Values estimated by a neural network (not first-principles results)

Hf₂SiIr₈RuAu (space group P4/mmm) was studied in ML-r2SCAN, where its density equals 18.8 g/cm³.
Within ML-r2SCAN, CaCoGa (space group P4/nmm) is found to have a Young's modulus of 81 GPa.
The (101) face of YSi₂N₃ (space group Pnna) (from the bulk band edges) was studied in ML-r2SCAN, where its electron affinity equals 1.92 eV.
MnMgRhO₄ (space group Imma) (at T = 300 K) was studied in ML-r2SCAN, where its frequency below which heat is carried (90%) equals 189 cm-1.
ZnSi₂ (space group Cm) was studied in ML-r2SCAN shifted to the HSE06 gap, where its efficiency of an ideal solar cell 0.5 μm thick by direct absorption equals 13.5 %.
Sc₂PbSb (space group I4₁/amd) was studied in ML-r2SCAN+rVV10, where its reflectance (450 nm) equals 46.2 %.
BaMo(AsO₄)₂ (space group P3̄) was studied in ML-r2SCAN+U, where its log moment slope with log volume equals 0.03.
C₁₀H₁₁OsNO₂ (space group P2₁/m) was studied in ML-r2SCAN+rVV10, where its elastic constant (C12) equals 8 GPa.
Within ML-r2SCAN with HSE06 band edges, arsenic on the oxygen site (As_O) in Ba₃ZnPtO₆ (space group R3̄c) (growth conditions giving the lowest defect formation energy) (remark: further charges may be stable) is found to have a formation energy with Fermi level at valence band top (charge 0) of 4.76 eV.
Within ML-r2SCAN, NaHf₂N₃ (space group Cmc2₁) (at T = 300 K) is found to have a median free path (heat carriers) of 95 nm.
WMg₃ (space group P6₃/mmc) was studied in ML-r2SCAN, where its interband ε2 (3 eV) equals 13.5.
Within ML-r2SCAN, HfVMn2 (space group Amm2) is found to have a unscreened plasma energy of free electrons of 2.99 eV.
Within ML-r2SCAN, a-Zr₀.₇₂Ni₀.₂₃Mo₀.₀₅ (remark: a learned potential made the glass) is found to have a mean bond length of 3.052 Å.
Fe₂Au₂P (space group Cmc2₁) was studied in ML-r2SCAN, where its interband ε2 (5 eV) equals 8.23.
Gd12Nb3VO28 (space group C2/m) was studied in ML-r2SCAN shifted to the HSE06 gap, where its efficiency of an ideal solar cell 0.5 μm thick by direct absorption equals 0.2 %.
Within ML-r2SCAN, Ho2ScRu2Zn3 (space group Pm) is found to have a Young's modulus of 94 GPa.